{"compound": "La4MoO12Sr2W", "space_group": "P1", "method": "ML-r2SCAN+U and HSE06", "static dielectric constant ε_0": 22.8}
{"compound": "CdCuHgTe3AsSe", "space_group": "C2/c", "method": "ML-r2SCAN and r2SCAN+rVV10", "static dielectric constant ε_0": 22.6}
{"compound": "K2MgGeTe4", "space_group": "I-42m", "method": "ML-r2SCAN meta-GGA", "static dielectric constant ε_0": 9.5}
{"compound": "magnesium hafnium oxide Mg4Hf4O11", "space_group": "Pm", "method": "ML-r2SCAN meta-GGA", "static dielectric constant ε_0": 25.1}
{"compound": "scandium tantalum vanadium oxide Sc8Ta7VO32", "space_group": "P2/c", "method": "ML-r2SCAN meta-GGA", "static dielectric constant ε_0": 34.6}
{"compound": "Al6HfO15Se4Si3V", "space_group": "C2/m", "method": "ML-r2SCAN+U and HSE06", "static dielectric constant ε_0": 9.1}
{"compound": "MgCaSe2", "space_group": "Pmn21", "method": "ML-r2SCAN and r2SCAN+rVV10", "static dielectric constant ε_0": 9.5}
{"compound": "C14H13N3O", "space_group": "P21", "method": "ML-r2SCAN meta-GGA", "static dielectric constant ε_0": 3.87}
{"compound": "C6H4Cl2N2NiO", "space_group": "P2/c", "method": "ML-r2SCAN+rVV10 and HSE06", "static dielectric constant ε_0": 4.46}
{"compound": "Ge3Hf4O24Sr8Ti", "space_group": "P-1", "method": "ML-HSE06 hybrid DFT", "static dielectric constant ε_0": 35.7}
{"compound": "Cs3B3O4(OH)4·2H2O", "space_group": "Cmc21", "method": "ML-r2SCAN meta-GGA", "static dielectric constant ε_0": 6.6}
{"compound": "magnesium iron chromium oxide MgFeCrO4", "space_group": "C2", "method": "ML-r2SCAN meta-GGA", "static dielectric constant ε_0": 12.2}
{"compound": "CsCuPS4", "space_group": "I4/mcm", "method": "ML-r2SCAN and r2SCAN+rVV10", "static dielectric constant ε_0": 6.15}
{"compound": "sodium magnesium copper hydride Na2Mg2CuH8", "space_group": "Pbam", "method": "ML-r2SCAN meta-GGA", "static dielectric constant ε_0": 10.1}
{"compound": "B4O16P3V", "space_group": "I-4", "method": "ML-r2SCAN meta-GGA", "static dielectric constant ε_0": 6.30}
{"compound": "CoMnO7P2", "space_group": "P1", "method": "ML-r2SCAN+U and HSE06", "static dielectric constant ε_0": 9.5}